Co<sub>24</sub>FeZn<sub>6</sub>Mn<sub>3</sub>Mg<sub>9</sub> (space group #160) by ML-r²SCAN -> shear elastic modulus 62 GPa
Ti<sub>4</sub>SiSn<sub>5</sub>C<sub>3</sub> (space group #217) by ML-r²SCAN -> shear elastic modulus 52 GPa
Li2TeCl6 (space group Cc) by ML-r²SCAN -> shear elastic modulus 6.7 GPa
Zr<sub>31</sub>SiN<sub>32</sub> (space group #221) by ML-r²SCAN -> shear elastic modulus 158 GPa
tin ditelluride (space group #12) by ML-r2SCAN+rVV10 -> shear elastic modulus 11.8 GPa
Zr3NiRhAuGa3 (space group R-3) by ML-r²SCAN -> shear elastic modulus 68 GPa
CuY<sub>2</sub>InSe<sub>4</sub> (space group #146) by ML-r²SCAN -> shear elastic modulus 22.4 GPa
Cu<sub>8</sub>Mg<sub>3</sub>BiF<sub>48</sub> (space group #1) by ML-r2SCAN+U+rVV10 -> shear elastic modulus 16.7 GPa